Estimates for ideal, clean interfaces

According to surrogate r2SCAN+rVV10, Fddd TiSi2 (111) on top of I4/m Ti5Te4 (110) has a work of separation per unit area of 0.9 J/m².
At the surrogate r2SCAN+rVV10 level, AlF3 (10−10) with a CuPd (110) overlayer (remark: this method failed a lab check: a work of adhesion's change between two substrates) shows an interface separation energy of 0.3 J/m².
At the surrogate r2SCAN+rVV10 level, Fm-3m Fe3Al (100) on top of P4/mmm SrNb4O6 (001) shows a work of separation per unit area of 2.8 J/m².
At the surrogate r2SCAN+rVV10 level, Pm-3m NiAl (110) on top of P-42_1m BaSe3 (100) (remark: this method failed a lab check: work of separation) shows a work of separation per unit area of 1.7 J/m².
At the surrogate r2SCAN+rVV10 level, R-3m Ba2NF(01-12) on Cmme Pb2OClF(001) shows a work of separation per unit area of 0.5 J/m².
According to surrogate r2SCAN+rVV10, I4_1/amd Sn (101) on top of P4/mmm FePt (001) has a work of separation per unit area of 3.3 J/m².
At the surrogate r2SCAN+rVV10 level, Fm-3m Au (111) on top of Fm-3m LaMg3 (100) shows a work of separation per unit area of 2.8 J/m².
At the surrogate r2SCAN+rVV10 level, P6_3/mmc Be (0001) on top of Pmc2_1 ScAlN2 (010) [wurtzite (10-10)] (remark: this method failed a lab check: work of separation) shows a work of separation per unit area of 2.3 J/m².
According to surrogate r2SCAN+rVV10, zinc blende-structured BN (110) with a CuZn (110) overlayer (remark: this method failed its lab check) has an interface separation energy of 1.1 J/m².
At the surrogate r2SCAN+rVV10 level, I4/mmm Pt2Si (101) on top of P4mm PbTiO3 (100) (remark: this method failed a lab check: work of separation) shows a work of separation per unit area of 1.1 J/m².
At the surrogate r2SCAN+rVV10 level, Fm-3m Cu(111) on R-3m NaInSe2(10-14) (remark: this method failed a lab check: work of separation) shows a work of separation per unit area of 1.1 J/m².
At the surrogate r2SCAN+rVV10 level, LiAlO2 (100) with a Pt (111) overlayer (remark: this method failed a lab check: a work of adhesion's change between two substrates) shows an interface separation energy of 0.7 J/m².
According to surrogate r2SCAN+rVV10, Pm-3m VTc (110) on top of Pm-3m NdZn (100) has a work of separation per unit area of 3.4 J/m².
According to surrogate r2SCAN+rVV10, P6_3/mmc Pt2B (0001) on top of Fm-3m CaSe (100) (remark: this method failed a lab check: work of separation) has a work of separation per unit area of 1.3 J/m².
According to surrogate r2SCAN+rVV10, I4_1/amd YPO4 (100) on top of R-3m LiRhO2 (0001) has a work of separation per unit area of 0.6 J/m².
According to surrogate r2SCAN+rVV10, I4/mmm In (101) on top of Fm-3m ThO2 (111) (remark: this method failed a lab check: work of separation) has a work of separation per unit area of 0.6 J/m².
At the surrogate r2SCAN+rVV10 level, P-62m CaP (10-10) on top of P31c Si3N4 (10-10) shows a work of separation per unit area of 2.9 J/m².
According to surrogate r2SCAN+rVV10, CaMoO4 (001) with a Cd (0001) overlayer (remark: this method failed a lab check: a work of adhesion's change between two substrates) has an interface separation energy of 0.4 J/m².
According to surrogate r2SCAN+rVV10, BaO-terminated BaSnO3 (001) with a Pt3Sn (111) overlayer (remark: this method failed a lab check: a work of adhesion's change between two substrates) has an interface separation energy of 0.8 J/m².
According to surrogate r2SCAN+rVV10, Cmcm BaPdS2 (110) on top of Pnma BiCuS2 (001) has a work of separation per unit area of 0.5 J/m².
According to surrogate r2SCAN+rVV10, Fd-3m YPt2(111) on Fd-3m YRh2(111) has a work of separation per unit area of 4.4 J/m².
At the surrogate r2SCAN+rVV10 level, Im-3m Mo(110) on R-3m TlSbTe2(0001) (remark: this method failed a lab check: work of separation) shows a work of separation per unit area of 0.9 J/m².
At the surrogate r2SCAN+rVV10 level, P63/mmc Ru(10-11) on Cmcm BaPd(111) shows a work of separation per unit area of 2.7 J/m².
At the surrogate r2SCAN+rVV10 level, Pnma BaCl2 (100) on top of Pnma PbCl2 (100) shows a work of separation per unit area of 0.5 J/m².
According to surrogate r2SCAN+rVV10, I4/mmm Bi2O2Se (112) on top of Pmn2_1 Cu2CdSiSe4 (010) has a work of separation per unit area of 0.5 J/m².
According to surrogate r2SCAN+rVV10, Pnma Ni2Si(001) on Cmcm AgCuS(010) (remark: this method failed a lab check: work of separation) has a work of separation per unit area of 2 J/m².
According to surrogate r2SCAN+rVV10, Ti(0001) on Ta2O5(100) (B-type pentoxide structure) (remark: this method failed a lab check: a work of adhesion's change between two substrates) has an interface separation energy of 3.4 J/m².
According to surrogate r2SCAN+rVV10, Pnma Ru4Si3(001) on P4/mmm NbRu(111) has a work of separation per unit area of 5.3 J/m².
According to surrogate r2SCAN+rVV10, F-43m GaSb (110) on top of R-3 BaSnF6 (11-20) has a work of separation per unit area of 0.2 J/m².
According to surrogate r2SCAN+rVV10, Ia-3 Mg3P2(110) on Pm-3m CsCl(110) has a work of separation per unit area of 0.6 J/m².
According to surrogate r2SCAN+rVV10, Pnma ZrPtGe (101) on top of Cmcm SrSn (001) has a work of separation per unit area of 1.7 J/m².
According to surrogate r2SCAN+rVV10, Pm-3m RuAl (100) on top of C2/m TiO (201) has a work of separation per unit area of 4.9 J/m².